Surrogate-model predictions

With estimated HSE06, we obtain for one Ba atom in place of a host Si atom and a single Be interstitial side by side in alpha-quartz SiO2 [P3221] an energy released by the reaction Ba_Si(-2) + Be_i(+1) → Ba_Si–Be_i(-1) of 3.39 eV.

Calculations on the Ba_Zn-Li_i complex in zincite (ZnO) with ML-estimated HSE06 yield a binding energy, neutral complex from neutral partners of 0.14 eV.

Calculations on a complex of beryllium substituting for hafnium and yttrium in place of one zirconium atom in HfZrO4 [Pc] (an ordered alloy) with ML-HSE06 yield an energy lowering upon pairing, Be_Hf(-2) + Y_Zr(-1) → Be_Hf–Y_Zr(-3) of -0.02 eV.

With ML-predicted HSE06, we obtain for the Mg_Si substitutional defect and substitutional F on the C site side by side in 4H-SiC a binding energy when E_F lies at the conduction band's bottom of 2.44 eV.

With ML-HSE06, we obtain for the 1NN complex of the P monovacancy with Ta occupying one In site in ZB InP a binding energy of the neutral pair of 1.26 eV.

With ML-r2SCAN, we obtain for F on interstitial sites in bcc Nb a migration barrier of 0.61 eV.

With ML-predicted HSE06, we obtain for C on Al's site next to Ga on Al's site in wurtzite AlN a stabilization energy of the pair in C_Al(-1) + Ga_Al(0) → C_Al–Ga_Al(-1) of 0.2 eV.

Calculations on B migration by the vacancy mechanism in GaP [F-43m] (zinc-blende, on Ga's site, paired with a vacancy of Ga, charge -3) with surrogate r2SCAN yield a migration enthalpy of 2.32 eV.

Calculations on a nitrogen atom occupying an oxygen site paired with a nitrogen atom at an interstitial site in monoclinic ZrO2 with estimated HSE06 yield a binding energy for all-neutral constituents of 2.35 eV.

With ML-predicted HSE06, we obtain for a complex of the Mn-on-Hf substitution and substitutional Sn on the Hf site at nearest-neighbour separation in monoclinic HfO2 (remark: shallow levels aren't counted) a -2/-4 thermodynamic level (from VBM) of 4.89 eV.

Calculations on bromine on the sulfur site paired with substitutional carbon on the sulfur sublattice in bulk 2H-MoS2 with ML-estimated HSE06 yield a charge-conserving binding energy for Br_S(+1) + C_S(0) → Br_S–C_S(+1) of 0.1 eV.

With surrogate HSE06, we obtain for In substituting for Ga as a nearest neighbour of the Y_Ga substitutional defect in wurtzite GaN [P63mc] a binding energy (positive if they attract) (between neutral defects) of -0.05 eV.

Calculations on W migration by the vacancy mechanism in Si [Fd-3m] (diamond-cubic, on Si's site, paired with a vacancy of Si, charge 0) with estimated r2SCAN yield a long-range migration barrier of 2.23 eV.

Calculations on As on Ge's site next to Fe on Ge's site in rutile GeO2 with ML-estimated HSE06 yield a charge-neutral pair binding energy of 2.98 eV.

Calculations on I on the O site next to a C interstitial in fluorite CeO2 with surrogate HSE06 yield a E_B (neutral) of 1.03 eV.

Calculations on Ga on the La sublattice as a nearest neighbour of substitutional P on the O site in hexagonal La2O3 with surrogate HSE06 yield an equilibrium binding energy at the conduction band's bottom of 0.76 eV.

Calculations on the first-neighbour pair formed by one C atom in place of a host N atom and the Li_i defect in β-Si3N4 with ML-estimated HSE06 yield a binding energy evaluated at the valence band's top of -0.67 eV.

Calculations on the F-on-Se substitution in the first coordination shell of the N_Se substitutional defect in 2H-WSe2 [P63/mmc] with surrogate HSE06 yield a binding energy (positive if they attract) (F_Se(0) + N_Se(-1) → F_Se–N_Se(-1)) of 0.39 eV.

Calculations on the Sc-on-Al substitution adjacent to an interstitial Cu atom in α-Al2O3 with ML-predicted HSE06 (remark: shallow levels aren't counted) yield a ε(+3/+2) − E_V of 0.82 eV.

With ML-estimated HSE06, we obtain for Hf at a Zr site paired with an extra, interstitial Zr atom in zircon, ZrSiO4 a neutral-state association energy of 0.86 eV.

Calculations on one As atom in place of a host C atom and the Mn interstitial on neighbouring sites in diamond with ML-predicted HSE06 (remark: shallow levels aren't counted) yield a +2/+1 charge-state transition energy above the VBM of 2.5 eV.

Calculations on a complex of Ca occupying one In site and an extra F atom between lattice sites at nearest-neighbour separation in bixbyite In2O3 with ML-HSE06 (remark: shallow levels aren't counted) yield a ε(0/-1) − E_V of 0.9 eV.

With ML-predicted HSE06, we obtain for substitutional Be on the B site in the first coordination shell of substitutional Se on the N site in zinc-blende BN (remark: shallow levels aren't counted) a (+1/0) level measured from the valence band maximum of 0.13 eV.

Calculations on zirconium substituting for cadmium beside rhenium replacing a cadmium atom in zinc-blende CdTe with surrogate HSE06 (remark: shallow levels aren't counted) yield a charge transition level (+3/+2) below the conduction band minimum of 0.84 eV.